Neural-network predictions (not first-principles results)

[ML-DFT-r2SCAN] Hf4NiRh in P4/mmm: intraband plasma frequency = 4.16 eV
[ML-DFT-r2SCAN] Hf10Sn6B in P-31m: intraband plasma frequency = 2.52 eV
[ML-DFT-r2SCAN] SmYInSi2Ru2 in F-43m: Drude plasma frequency calculated with r2SCAN = 3.32 eV
[ML-r²SCAN+rVV10] La2YAlBr3 in P4/mmm: intraband plasma frequency = 2.58 eV